ML estimates for real and hypothetical materials.

With ML-r²SCAN+rVV10 with HSE06 band edges, we obtain for orthorhombic calcium metaborate (001) covered by trigonal zirconium ditelluride (0001) (remark: this method failed a lab check) an Ec − EF at the interface of 4.7 eV. With ML-PBEsol, we obtain for LiPt₁₉Sb₃Ti₄ (I4/mmm) a shear modulus of 79 GPa. Calculations on melt-quenched amorphous Ge₀.₂₈Sb₀.₁₁Se₀.₆₁ with ML-r²SCAN+rVV10 (remark: a learned potential made the glass) yield a gravimetric density of 4.6 g/cm3. Calculations on ordered BaGe₁.₅Si₀.₅(011) (Fmmm) with ML-PBEsol yield an E_vac − EF of 2.8 eV. Calculations on MoRh₂₄V₁₁ (C2) with ML-r²SCAN yield a compression modulus of 264 GPa. With an ML model of the study of adsorption in HSE06+D4 (starting from r²SCAN's structures), we obtain for the (20-1) surface of Ce8P4Se3 (C2/m) a HSE06-D4 Ead of O of -2.8 eV. With ML-r²SCAN, we obtain for the (11-21) surface of NbFeSn (P-62m) an E_vac − EF of 4.3 eV. Calculations on Fm-3m PbS(111) on Ama2 Sr2SnS4(010), fit 2 with ML-r²SCAN+rVV10 with HSE06 band edges yield an Ev(PbS) - Ev(Sr₂SnS₄) of 1.7 eV. Calculations on Te₂Ti (P-3m1) with ML-PBEsol + spin-orbit coupling yield an electrical resistivity at 300 K of 53 micro-ohm cm. With ML-r²SCAN, we obtain for Cu and Cd on each other's sites in Cu4CdGe2S7 (Cc) (charge: 0) a formation energy of a pair of neighbouring anti-site defects of 0.2 eV. With ML-r²SCAN+rVV10 with HSE06 band edges, we obtain for the iridium(111)/rhombohedral trifluoride-type aluminum fluoride (01−12) interface an Ec − EF at the interface of 2.4 eV. With ML-r²SCAN, we obtain for AlPt₆Sc₅ (P-1) a free-carrier plasma frequency of 3.7 eV.